* Ca2PtGa2 in P-1: ML-r²SCAN interband part of Im ε(ω) at a photon energy of 0.5 eV 61